Approximate values from a learned model for known or invented materials (not calculations)

| Compound | Symmetry | Functional | Result |
|---|---|---|---|
| Ba2 O6 Pr1 Sb1 | No. 148 | ML-r2SCANh | electronic permittivity 3.84 |
| YF3 | P-3m1 | ML-DFT-r2SCAN | electronic permittivity by r2SCAN 2.57 |
| Au2 Be7 S12 Sr1 Zn2 | No. 2 | ML-DFT-r2SCAN | electronic permittivity 6.24 |
| Ba3 Ge4 P6 | No. 5 | ML-DFT-r2SCAN | electronic permittivity by r2SCAN 9.6 |
| Fe2 Li6 O7 | No. 2 | ML-DFT-HSE06 | electronic permittivity 4.62 |
| Mn2In2P3O13 | P-1 | ML-r2SCANh | electronic permittivity 3.08 |
| Bi1 Ca1 O4 | No. 15 | ML-DFT-r2SCAN | electronic permittivity 4.66 |
| Ca1 Nb2 O8 Zr1 | No. 3 | ML-DFT-r2SCAN | electronic permittivity 4.70 |
| B2 Ca1 O6 Si1 | No. 167 | ML-DFT-r2SCAN | electronic permittivity by r2SCAN 2.94 |
| Mg6TeMo2WSe10 | P-1 | ML-DFT-r2SCAN | electronic permittivity by r2SCAN 9.5 |
| Cs1 Cu1 S2 | No. 63 | ML-DFT-r2SCAN | electronic permittivity by r2SCAN 4.81 |
| Ba1 Ga4 O7 | No. 176 | ML-DFT-HSE06 | electronic permittivity 3.42 |
| Tl2S3 | I4/m | ML-DFT-r2SCAN | electronic permittivity by r2SCAN 9.0 |
| K2 Nd1 O1 Sb1 | No. 122 | ML-DFT-HSE06 | electronic permittivity 6.07 |
| Co2 Ga3 O9 Rh1 | No. 2 | ML-DFT-r2SCAN | electronic permittivity 6.10 |
| Al2 Ca1 Ge1 O6 | No. 2 | ML-DFT-HSE06 | electronic permittivity 2.95 |